Machine-learning estimates, not calculations

crystal & space group & system & functional & remark & result \\
\hline
LaAlO3 & R-3c & Pd migration by the interstitial mechanism, rhombohedral, charge +2 & ML-predicted r2SCAN & - & migration barrier 2.19 eV \\
β-Si3N4 & - & nearest-neighbour configuration of a single Ca atom replacing Si and one Si atom in an interstitial position & ML-HSE06 & - & fixed-charge binding energy (q = -4) -0.87 eV \\
rutile GeO2 & - & Br substituting for O immediately neighbouring the Sn-on-Ge substitution & ML-HSE06 & shallow levels aren't counted & energy of the +2/+1 transition below the conduction band bottom 3.6 eV \\
sphalerite ZnTe & - & interstitial vanadium paired with a chlorine-for-tellurium substitution & surrogate HSE06 & shallow levels aren't counted & transition level above valence band (+2/0) 1.29 eV \\
periclase (MgO) & - & substitutional Sr on the Mg sublattice next to a Cr atom at an interstitial site & ML-HSE06 & shallow levels aren't counted & +1/0 ionization level above the VBM 4.93 eV \\
monoclinic ZrO2 & P21/c & nearest-neighbor pair of the oxygen vacancy and sodium replacing a zirconium atom & ML-predicted HSE06 & shallow levels aren't counted & CBM-referenced depth of ε(-2/-3) 0.14 eV \\
4H-SiC & - & nearest-neighbour configuration of the Ag_C substitutional defect and a single Au atom replacing C & ML-predicted HSE06 & - & binding energy for Ag_C(-1) + Au_C(0) → Ag_C–Au_C(-1) 1.58 eV \\
alpha-quartz SiO2 & - & 1NN complex of one Cu atom in an interstitial position with one Ag atom in place of a host Si atom & ML-HSE06 & shallow levels aren't counted & E(-1/-2) − E_VBM 4.3 eV \\
Ge & Fd-3m & Ba hopping via vacancies, diamond-cubic, on Ge's site, paired with a vacancy of Ge, charge -2 & ML-estimated r2SCAN & - & rate-limiting migration barrier 2.24 eV \\
wurtzite GaN & P63mc & Re_Ga-Y_Ga pair & ML-estimated HSE06 & - & complex binding energy for total charge +3 0.07 eV \\
wurtzite ZnO & P63mc & C_Zn-N_O pair & estimated HSE06 & - & binding energy (positive if they attract) (between neutral defects) 3.2 eV \\
β-Ga2O3 & - & Mo_Ga-Na_i complex & ML-HSE06 & shallow levels aren't counted & +3/+2 thermodynamic level below the CBM 2.48 eV \\
HfZrO4 & Pc & single Na interstitial directly beside one B atom in place of a host Hf atom, an ordered alloy & surrogate HSE06 & - & Fermi-level-dependent binding energy at the host's own trapped hole's level 0.82 eV \\
cubic Y2O3 & - & complex of tin substituting for yttrium and a Ta_Y substitution & estimated HSE06 & shallow levels aren't counted & position of the +1/0 level above the VBM 4.59 eV \\
tetragonal SrTiO3 & - & Cd on Ti's site next to a vacancy of Sr & surrogate HSE06 & - & complex binding energy, Cd_Ti(-2) + v_Sr(-2) → Cd_Ti–v_Sr(-4) -0.27 eV \\
hafnon (HfSiO4) & - & C_O-Na_Hf complex & surrogate HSE06 & - & pair binding energy for a Fermi level at the valence band's top 1.47 eV \\
zinc-blende SiGe & - & As_Ge-Na_i complex, an ordered alloy & surrogate HSE06 & shallow levels aren't counted & +2/0 ionization level above the VBM 0.82 eV \\
α-Al2O3 & - & single Li atom replacing Al with the Cd_Al substitutional defect as its nearest neighbour & ML-HSE06 & shallow levels aren't counted & 0/-1 ionization level above the VBM 1.25 eV \\
polar orthorhombic HfO2 & - & single Cr interstitial and the N_O substitutional defect on neighbouring sites & estimated HSE06 & - & binding energy (positive if they attract) (N_O(+2) + Cr_i(+3) → N_O–Cr_i(+5)) -0.17 eV \\
BAs & F-43m & interstitial Sb atoms in the +1 charge state, zinc-blende & ML-r2SCAN & - & migration barrier 1.82 eV \\
diamond cubic Si & - & Cl_i-Ni_i complex & ML-estimated HSE06 & - & defect-pair binding energy for Cl_i(0) + Ni_i(0) → Cl_i–Ni_i(0) 0.32 eV \\
CuAu-I ordered InGaAs2 & - & Be on Ga's site next to Mo on In's site, an ordered alloy & ML-estimated HSE06 & - & binding energy at E_F = mid-gap 0.23 eV \\
A-type La2O3 & - & niobium atom occupying a lanthanum site next to a chlorine interstitial & ML-HSE06 & shallow levels aren't counted & thermodynamic charge transition level (0/-1) from the valence band 4 eV \\
wurtzite AlN & - & nearest-neighbour configuration of O on the N sublattice and substitutional La on the Al site & ML-estimated HSE06 & - & pair binding energy for a Fermi level at the valence band's top 0.15 eV \\
BN & - & Se_N + V_N complex in the +2 charge state, zinc-blende & surrogate r2SCAN & - & activation energy for migration 7.04 eV \\
C & Fd-3m & lithium atom at an interstitial site beside aluminum replacing a carbon atom & surrogate HSE06 & - & energy released by the reaction Al_C(-1) + Li_i(+1) → Al_C–Li_i(0) 1.92 eV \\
zinc-blende GaAs & F-43m & nearest-neighbor pair of a Sr atom occupying a Ga site and C at an As site & ML-predicted HSE06 & shallow levels aren't counted & transition level above valence band (0/-1) 0.29 eV \\
orthorhombic Si2N2O & - & C_Si substitutional defect and substitutional P on the Si site side by side & estimated HSE06 & - & binding energy evaluated at the valence band's top -0.16 eV \\
anatase TiO2 & I41/amd & As on O's site next to B on Ti's site & estimated HSE06 & - & binding energy with pair and constituents neutral 3.3 eV \\
alpha-SnO & P4/nmm & K substituting for Sn adjacent to the C_Sn substitutional defect & ML-predicted HSE06 & - & binding energy (positive if they attract) (Fermi level at mid-gap) 0.99 eV \\
zinc-blende InP & F-43m & interstitial Mn next to interstitial vanadium (V, which isn't a vacancy) & ML-hybrid DFT (HSE06) & - & binding energy (energy released on pairing) for Mn$_{i}$ (q = 0) + vanadium$_{i}$ (q = 0) ⇌ (Mn$_{i}$–vanadium$_{i}$) (q = 0) 0.82 eV \\
orthorhombic YF3 & - & vacancy-assisted N on F sites (with V_F) in the -1 charge state & estimated HSE06 & - & rate-limiting migration barrier 0.89 eV \\